ML-r2SCAN+rVV10 with HSE06 band edges predicts that orthorhombic K₂Se₃(100) grown on rhombohedral Bi₂Te₃(0001) has a valence offset (film less substrate) of -0.23 eV.
ML-DFT (r2SCAN) predicts that triclinic Ti₈Si₁₆O₄₇Se in P1, #1 has a formation energy of -3.02 eV/atom.
ML-DFT (r2SCAN) gives Ti with Br in solid solution (700 K) a free energy of segregation to grain boundaries of -0.53 eV.
ML-DFT (PBEsol) gives tetragonal SrLaPd₄Sn₂ in I-4m2, #119 a bulk modulus of 82 GPa.
ML-DFT (r2SCAN) predicts that a (0001) slab of rhombohedral Zr₄NbC₅ in R-3m, #166 has a work function of 3.19 eV.
ML-DFT (r2SCAN) gives a (1 0 1) slab of orthorhombic BaZnO₂ in Pnma, #62 (from the bulk band edges) an ionization energy of 4.00 eV.
ML-DFT (r2SCAN) predicts that tetragonal Ba₈ZrSn₇O₂₄ in I4/mmm, #139 has a predicted band gap of 2.57 eV.
ML-HSE06+SOC gives the In₀.₁₈₇₅Ga₀.₈₁₂₅As₀.₀₆₂₅P₀.₉₃₇₅/InP interface (substrate: GaAs(110)) (remark: this method failed a lab check) a hole barrier from the first layer into the second of -0.15 eV.
ML-HSE06+SOC gives Zn0.875Cd0.125Se/GaAs0.8125Sb0.1875 on GaAs(001) (remark: this method failed a lab check) a hole barrier from the first layer into the second of -1.15 eV.
ML-r2SCAN+rVV10 predicts that a (10-10) slab of hexagonal Mg₂TiO₄ in P6₁, #169 has a surface energy of 1.38 J/m2.
ML-DFT (r2SCAN) predicts that tetragonal La₄TaS₂ in I4/mcm, #140 has a plasma frequency of 2.31 eV.
ML-DFT (r2SCAN) predicts that a (10-14) slab of rhombohedral AgYS₂ in R-3m, #166 (from the bulk band edges) has an ionization energy of 5.44 eV.
ML-hybrid DFT (HSE06) predicts that rhombohedral SrCdO₂ in R-3m, #166 has an electronic permittivity of 3.98.
ML-r2SCAN+D4 predicts that rhombohedral Sc₄Fe₃ in R-3m, #166 has a bulk modulus of 72 GPa.
ML-DFT (r2SCAN) predicts that orthorhombic YV₂CrC₄ in Cmcm, #63 has a predicted band gap of 0.00 eV.
ML-r2SCAN+rVV10 with HSE06 band edges predicts that rhombohedral InSe(0001) grown on chalcopyrite AgGaTe₂(101) has a valence offset (film less substrate) of -0.55 eV.
ML-hybrid DFT (HSE06) predicts that the (101) surface of MgSnAs2 in I-42d (from the bulk band edges) has an ionization energy of 4.91 eV.
ML-r2SCAN+rVV10 with HSE06 band edges predicts that the Be(0001)/CdF₂(110) interface has an electron barrier of 0.31 eV.
ML-r2SCAN with hybrid band edges gives amorphous Hf2Lu2O7 on monolayer WSe2 (remark: a learned potential made the glass; this method failed a lab check) an electron barrier of 2.12 eV.
an ML model of the study of adsorption in HSE06+D4 (starting from r2SCAN's structures) predicts that a (1 0 3) slab of tetragonal Ca₅Au₂Ge in I4/mcm, #140 has an adsorption energy of H by HSE06+D4 of -0.77 eV.
ML-r2SCAN+rVV10 gives cubic ScPd₃(111) deposited on monoclinic SrGa₄O₇(100) (remark: this method failed a lab check) a work of separation of 2.43 J/m².
ML-r2SCAN+rVV10 predicts that tetragonal Mg₂GeP₂Se in I-4m2, #119 has a mean electron effective mass of 0.213 m_e.
ML-DFT (r2SCAN) gives orthorhombic Sr₃O₂(SeO₄) in Cmc2₁, #36 a formation energy of -2.26 eV/atom.
ML-r2SCAN with HSE06 band edges gives Be5Au on Si(001), with segregated Li (remark: this method failed a lab check) an electron barrier of 0.44 eV.